Surrogate-model predictions

## Im-3m Nb(110) on Fm-3m ThSe(100)
estimated r2SCAN+rVV10 results
work of separation W_sep: 2.24 J/m^2

## film of ZnSe(111)B on Th2N2Te(101)
estimated r2SCAN+rVV10 results
work of separation W_sep: 1.29 J/m^2

## Cmmm Ta5B6(010) on Immm Li2PdO2(011)
estimated r2SCAN+rVV10 results
remark: this method failed a lab check: work of separation
work of separation W_sep: 1.21 J/m^2

## film of Ti2N(111) on ZnV2O6(001)
estimated r2SCAN+rVV10 results
remark: this method failed a lab check: work of separation
work of separation W_sep: 3.3 J/m^2

## Pd(001) on a HfN(110) substrate
estimated r2SCAN+rVV10 results
remark: this method has passed no lab check, and failed one on pairs that react
work of separation W_sep: 4.66 J/m^2

## In(101) on a NaTaO3(001) substrate
estimated r2SCAN+rVV10 results
remark: this method failed a lab check: a work of adhesion's change between two substrates
work of separation W_sep: 0.55 J/m^2

## film of Ni2Si(100) on NbSb2(001)
estimated r2SCAN+rVV10 results
work of separation W_sep: 3.37 J/m^2

## R-3m KNdTe2(10-11) on Immm Rb2PtS2(011)
estimated r2SCAN+rVV10 results
work of separation W_sep: 0.33 J/m^2

## I4/m Nb5Te4(110) on I4/mmm TiGa3(001)
estimated r2SCAN+rVV10 results
work of separation W_sep: 1.58 J/m^2

## Pm-3m YbIn(111) on R32 Ni3S2(21-31)
estimated r2SCAN+rVV10 results
work of separation W_sep: 1.95 J/m^2

## film of Pt(100) on CoGa3(100)
estimated r2SCAN+rVV10 results
work of separation W_sep: 4.44 J/m^2

## P41212 Ti5Si4(101) on I4/mcm Zr2Si(001)
estimated r2SCAN+rVV10 results
work of separation W_sep: 4.05 J/m^2

## film of NbP(103) on Ti2InN(0001)
estimated r2SCAN+rVV10 results
work of separation W_sep: 4.32 J/m^2

## film of ZrIr3(110) on Ta3B2(110)
estimated r2SCAN+rVV10 results
work of separation W_sep: 5.81 J/m^2

## Ni(111) on SrF2(110) (fluorite structure)
estimated r2SCAN+rVV10 results
remark: this method failed a lab check: a work of adhesion's change between two substrates
work of separation W_sep: 0.53 J/m^2

## Pm-3m SrZrO3(100) on Fm-3m LiI(110)
estimated r2SCAN+rVV10 results
work of separation W_sep: 0.79 J/m^2

## I41md TaP(001) on Fm-3m GeTe(100)
estimated r2SCAN+rVV10 results
remark: this method failed a lab check: work of separation
work of separation W_sep: 3.31 J/m^2

## film of Ti(0001) on MgAg(111)
estimated r2SCAN+rVV10 results
work of separation W_sep: 2.79 J/m^2

## film of GaSe(0001) [P6_3/mmc] on ZnO(0001)B
estimated r2SCAN+rVV10 results
work of separation W_sep: 0.56 J/m^2

## film of SrRuO3(010) on SrNbO3(100)
estimated r2SCAN+rVV10 results
work of separation W_sep: 3.14 J/m^2

## film of Ag(100) on AlAs(100)
estimated r2SCAN+rVV10 results
remark: this method failed a lab check: work of separation
work of separation W_sep: 1.34 J/m^2

## film of NbB(111) on Hf(0001)
estimated r2SCAN+rVV10 results
work of separation W_sep: 4.8 J/m^2

## film of BaMoO4(101) on KYS2(0001)
estimated r2SCAN+rVV10 results
work of separation W_sep: 0.9 J/m^2

## film of LaSn3(110) on CuInS2(110)
estimated r2SCAN+rVV10 results
remark: this method failed a lab check: work of separation
work of separation W_sep: 1.09 J/m^2